formula & space group & system & method & remark & result \\
\hline
WTaN2 & Pnma & migration of the tantalum vacancy, path: the easiest & ML-r²SCAN on a learned potential's paths & - & E_m 3.42 eV \\
ZnMnC2 & Cmcm & (110) surface & ML-r²SCAN+rVV10 & - & E_vac − E_F 4.07 eV \\
SrCaTi2N4 & P-1 & - & ML-r²SCAN & - & static dielectric constant κ 19.4 \\
Nb2LiS4 & P-3m1 & - & ML-HSE & - & predicted band-gap energy 0.00 eV \\
TiSrO3 & C2/c & point defect Al_Ti, growth conditions giving the lowest defect formation energy & ML-r²SCAN with HSE06 band edges & further charges may be stable & formation energy with the Fermi level at midgap 0.24 eV \\
ScW2Mn3 & P4/mmm & (100) surface & an ML model of the study of adsorption in HSE06+D4 (starting from r²SCAN's structures) & - & HSE06+D4 adsorption energy of chlorine -2.86 eV \\
AlBiSiO5 & P21/c & point defect In_Al & an ML model of the study of a defect (r²SCAN, against HSE06's band edges, with one trapped carrier's self-interaction removed) & further charges may be stable & ΔH_f of the defect at E_F = E_VBM + E_g/2 in its most favorable growth limit 0.62 eV \\
LiSiC2 & P-4n2 & point defect V_Li & ML-HSE & further charges may be stable & (0/+) defect level above the top of the valence band 0.27 eV \\
ordered ZnSe0.75S0.25 & P-43m & point defect Mn_Zn & ML-r²SCAN with HSE06 band edges & further charges may be stable & (0/+) defect level above the top of the valence band 0.04 eV \\
Ga4AgCoSc2 & Amm2 & - & ML-r²SCAN & - & K_0 106 GPa \\
HgFeO2 & P2/m & (11-2) surface & ML-r²SCAN & - & ionization energy 5.37 eV \\
Zr7Bi7Sb28Te26 & P-3m1 & - & ML-r²SCAN+rVV10 & - & mean linear CTE at room temperature 11.2 ppm/°C \\